Estimated by a model fitted to DFT

Zn on Ga's site next to interstitial F in β-Ga2O3 [C2/m] was studied in ML-predicted HSE (remark: shallow levels aren't counted), where its Ec − ε(1+/0) equals 3.67 eV.